Machine-learning estimates, not calculations

- Fm-3m Ir2P(110) on Pm-3m YbIn(110): ML-predicted r²SCAN+rVV10 work of separation 3.34 J/m²